# Machine-learning estimates for materials that may not exist

Ga<sub>0.9375</sub>Al<sub>0.0625</sub>P/GaSb<sub>0.125</sub>P<sub>0.875</sub> heterojunction, coherently strained to (001)-oriented InP | ML-HSE06+SOC (remark: this method failed a lab check) | band offset CBM(second layer) − CBM(first layer) 0.1 eV
single-layer MoS<sub>2</sub>/Cr (110) | ML-r2SCAN+rVV10 | W<sub>ad</sub> (unrelaxed) 2.1 J m⁻²
monoclinic BiCuSrSe<sub>3</sub> (space group P2<sub>1</sub>/m) | ML-r2SCAN and r2SCAN+rVV10 | static dielectric constant ε<sub>0</sub> 29
monoclinic SnHgAg<sub>2</sub>S<sub>4</sub> (space group Pc), (010) facet, from the bulk band edges | ML-r2SCAN | valence band maximum below the vacuum level 5.9 eV
monoclinic Th<sub>5</sub>SrSb<sub>3</sub> (space group Pm), (10-1) facet | ML-r2SCAN+rVV10 | electron work function 3.2 eV
monoclinic FePb<sub>4</sub>P<sub>6</sub>S<sub>14</sub> (space group P2<sub>1</sub>/c) | ML-HSE06 | predicted band gap E<sub>g</sub> 2.7 eV
ThLa3 (space group Amm2), (100) surface | ML-r2SCAN+rVV10 | surface energy per unit area 0.9 J m⁻²
orthorhombic HfO<sub>2</sub> (space group Pnma), Ta at the Hf position (TaHf) | ML-r2SCAN with HSE06 band edges (remark: further charges may be stable) | charge-state transition level (+/0) referenced to the VBM 4.3 eV